According to ML-r²SCAN+rVV10, Cs₂SeI₄ (space group I4/mmm) has an E_CB2 − E_CB1 of 0.8 eV.
According to ML-DFT-r2SCAN, RbLiZn₃O₄ (space group Cm) has an E_CB2 − E_CB1 of 3.4 eV.